Estimates, from a fitted model

Columns: ML-estimated melting point T_m [K]; ML-estimated bulk modulus [GPa]; ML-estimated highest Γ-point phonon frequency [cm-1]; ML-estimated Debye temperature θ_D [kelvins]; ML-estimated formation energy [eV/atom]
gallium germanide GaGe 505, 59, 250, 291, -0.01
Y-Mg-Bi compound YMgBi 1563, 53, 230, 242, -0.67
Ce-Pt compound Ce3Pt 1214, 38, 150, 141, -0.67
calcium phosphide Ca2P 1696, 49, 280, 361, -1.08
SiRu3 2043, 280, 310, 431, -0.27
SmBSe3 1270, 54, 720, 233, -1.20
Sb2.6As0.4S2 834, 37, 300, 215, -0.22
yttrium silicide Y3Si5 1688, 90, 400, 460, -0.72
ruthenium tetroxide (RuO4) 323, 12, 990, 199, -0.64
NbCo 1719, 220, 280, 382, -0.18
TaH2O4 872, 60, 2700, 363, -2.09
Sn-Cu compound Sn2Cu 674, 72, 170, 231, -0.05
terbium beryllium chloride Tb3Be2Cl13 761, 28, 530, 220, -2.31
Pr2SSeRh3 1635, 110, 320, 258, -1.15
HgSe0.57S0.43 1033, 55, 270, 150, -0.23
rubidium barium magnesium arsenide Rb6BaMg2As4 1023, 19, 290, 164, -0.67